Surrogate-model predictions

| Compound | Functional | Remark | W_sep [J m-2] |
|---|---|---|---|
| P63/mcm Hf5Ge3(10-11) on Fm-3m Li2Te(111) | surrogate r2SCAN+rVV10 | this method failed a lab check: work of separation | 1.02 |
| Pa-3 CuS2(100) on I4/mmm TaNi2(001) | surrogate r2SCAN+rVV10 | - | 3.39 |
| Pm-3m Ti3AlN(110) on P6/mmm YSi2(10-10) | surrogate r2SCAN+rVV10 | - | 4.11 |
| tetragonal Pt3Ge(101)/tetragonal Sr2TiO4(001) | surrogate r2SCAN+rVV10 | this method failed a lab check: work of separation | 1.21 |